Machine-learning estimates, not calculations

Calculations on W(110) [Pm-3n] grown on Pt(100) [Fm-3m] with ML-r2SCAN+rVV10 yield a work of interfacial separation of 6.18 J/m². Calculations on Bi12SiO20(100) [I23] grown on K2PtCl4(001) [P4/mmm] with ML-r2SCAN+rVV10 yield a work of interfacial separation of 0.6 J/m². Calculations on Imm2 SrSi6N8(100) on R-3m B(10-11) with ML-r2SCAN+rVV10 yield a work of interfacial separation of 4.89 J/m². Calculations on InS(100) [Pnnm] grown on AgAlTe2(101) [I-42d] with ML-r2SCAN+rVV10 yield a work of interfacial separation of 0.22 J/m². Calculations on TiSi(110) with a Cu(001) overlayer with ML-r2SCAN+rVV10 (remark: this method has passed no lab check, and failed one on pairs that react) yield a work of separation (WoS) of 2.95 J/m². With ML-r2SCAN+rVV10, we obtain for Fddd SrN6(011) on P4/nmm LaCuOSe(102) a work of interfacial separation of 0.49 J/m². With ML-r2SCAN+rVV10, we obtain for α-cristobalite-structured SiO2(001) with a Cr(110) overlayer (remark: this method failed a lab check: a work of adhesion's change between two substrates) a work of separation (WoS) of 2.47 J/m². With ML-r2SCAN+rVV10, we obtain for Fm-3m Rh2P(111) on Pbcn V2C(010) a work of interfacial separation of 4.2 J/m². Calculations on ThN(100) [Fm-3m] grown on Nb2Se9(001) [P-1] with ML-r2SCAN+rVV10 (remark: this method failed a lab check: work of separation) yield a work of interfacial separation of 2.04 J/m². With ML-r2SCAN+rVV10, we obtain for CsICl2(11-20) [R-3m] grown on Ge(111) [Fd-3m] a work of interfacial separation of 0.88 J/m². With ML-r2SCAN+rVV10, we obtain for WP2(010) [Cmc2_1] grown on Rb2PtS2(001) [Immm] (remark: this method failed a lab check: work of separation) a work of interfacial separation of 0.53 J/m². Calculations on GaO2H(100) [Pnma] grown on PbCl2(101) [Pnma] with ML-r2SCAN+rVV10 yield a work of interfacial separation of 0.44 J/m². With ML-r2SCAN+rVV10, we obtain for Sr2NI(0001) [R-3m] grown on Al6Ge5(11-20) [R-3c] a work of interfacial separation of 0.54 J/m². Calculations on Im-3m W(110) on Fm-3m Rb2Te(111) with ML-r2SCAN+rVV10 (remark: this method failed a lab check: work of separation) yield a work of interfacial separation of 0.83 J/m². With ML-r2SCAN+rVV10, we obtain for NiSi2(110) [Fm-3m] grown on CuBS2(101) [I-42d] (remark: this method failed a lab check: work of separation) a work of interfacial separation of 1.29 J/m². With ML-r2SCAN+rVV10, we obtain for LaAlO3(11-20) [R-3c] grown on LiB3O5(100) [Pna2_1] a work of interfacial separation of 1.85 J/m².